ML-r2SCAN+rVV10 shifted to the HSE06 gap gives C20H32CoN6O12 (space group P-1, no. 2) a birefringence at long wavelengths of 0.3.
ML-r2SCAN shifted to the HSE06 gap gives SrCaH3Br (space group P-3m1, no. 164) a birefringence at long wavelengths of 0.06.
ML-r2SCAN+rVV10 shifted to the HSE06 gap predicts that C15H11BrO2S (space group P-1) has a birefringence at long wavelengths of 0.4.
ML-r2SCAN+U+rVV10 shifted to the HSE06 gap gives FePtInO5 (space group Pbam, no. 55) a birefringence at long wavelengths of 0.11.